Machine-learning estimates, not calculations

Formula	Functional	Remark	Work of separation [J/m²]
Pd₃Te₂(010)/tantalum disulfide (0001)	estimated r²SCAN+rVV10	-	0.9
chromium antimonide (0001)/indium(101)	estimated r²SCAN+rVV10	-	1.6
Ti₂AlN(0001)/HfW₂(110)	estimated r²SCAN+rVV10	-	4.5
HfMo₂(111)/rhodium(111)	estimated r²SCAN+rVV10	-	6
Cu₂HgSiSe₄(110)/monoclinic hafnium oxide (101̄)	estimated r²SCAN+rVV10	-	0.5
osmium(0001)/cobalt distannide (100)	estimated r²SCAN+rVV10	-	2.7
potassium telluride (111)/gallium arsenate (0001)	estimated r²SCAN+rVV10	-	1.1
rhodium monotelluride (101̄1)/Ru₅Si₃(110)	estimated r²SCAN+rVV10	-	2.8
Pm-3m CoGa(110) on P4/mmm NbRu(101)	estimated r²SCAN+rVV10	-	4.2
TiGa₃(001)/MgAl₂C₂(0001)	estimated r²SCAN+rVV10	this method failed a lab check: work of separation	1.8
terbium oxytelluride (103)/aluminum arsenide (110)	estimated r²SCAN+rVV10	-	0.9
Pnma Cr3C(001) on Pm-3m YAg(100)	estimated r²SCAN+rVV10	-	3.6
TiAlN₂(110) [rock salt (100)]/NdGa₂(101̄2)	estimated r²SCAN+rVV10	-	1.6
LiZn(100)/dinickel boride (101)	estimated r²SCAN+rVV10	-	2.9
Ti₂GaC(0001)/rhombohedral alumina(0001)	estimated r²SCAN+rVV10	this method failed a lab check: work of separation	2
ZrRu(110)/LuIr₂(110)	estimated r²SCAN+rVV10	-	4.3